Surrogate-model predictions for possibly hypothetical materials:

Compound, Space group, Theory, Bulk elastic modulus [GPa]
CaPm3Y2Mg2AlIr3, P4mm, ML-DFT-r2SCAN, 63
SrZnO2, I-42d, ML-DFT-r2SCAN, 93